crystal & symmetry & method & average volume per atom [Å^3/atom] \\
\hline
SrDy8In2Fe4Ge9 & P-1 & ML-DFT (r2SCAN) & 21.2 \\
Tm$_8$Sc$_{23}$CrO$_{48}$ & P2 & ML-DFT (r2SCAN) & 12.1 \\